{"formula": "Pd4NiAl5", "sg": "P4/mmm", "xc": "ML-r2SCAN meta-GGA", "atomization energy per atom [eV/atom]": 4.75}
{"formula": "PdSi15B8P8", "sg": "No. 5", "xc": "ML-r2SCAN meta-GGA", "interband ε2 at 2 eV": 6.37}
{"formula": "BaLa6ScAg6", "sg": "No. 51", "xc": "ML-r2SCAN meta-GGA", "reflectance at the dip minimum [%]": 48.8}
{"formula": "Si4AuC2As", "sg": "No. 187", "xc": "ML-r2SCAN meta-GGA", "density of states at the Fermi energy [per eV per atom]": 0.123}
{"formula": "Ba5Pt3Cu2Ni15", "sg": "No. 107", "xc": "ML-r2SCAN meta-GGA", "average acoustic velocity [km/s]": 2.24}
{"formula": "SiCuF6", "sg": "No. 12", "xc": "ML-r2SCAN+U shifted to the HSE06 gap", "RI (long-wavelength limit)": 1.415}
{"formula": "RuAl(110) on Y2Si2O7(111) (thortveitite type)", "xc": "ML-r2SCAN+rVV10", "remark": "this method failed a lab check", "work of adhesion (capped at twice the metal surface energy) [J/m2]": 1.08}
{"formula": "C5H3Br2N", "sg": "Pnma", "xc": "ML-r2SCAN+rVV10 shifted to the HSE06 gap", "estimated onset energy in excess of the band gap Eg [eV]": 0.107}
{"formula": "Ca3N2", "sg": "Ia-3", "xc": "ML-DD-r2SCANH", "offset of the lowest direct gap above the band gap computed with DD-r²SCANH [eV]": 0.036}
{"formula": "LiCrO3", "sg": "No. 161", "xc": "ML-r2SCAN meta-GGA", "energy of the lowest non-ferromagnetic order relative to the ferromagnetic state [meV per magnetic atom]": 10}
{"formula": "CaAuZn", "sg": "No. 62", "xc": "ML-r2SCAN meta-GGA", "formation energy E_f calculated with spin–orbit coupling (SOC) [eV/atom]": -0.67}
{"formula": "KScZn3P6", "sg": "No. 12", "xc": "ML-r2SCAN meta-GGA", "total integrated IR intensity [km/mol]": 3109}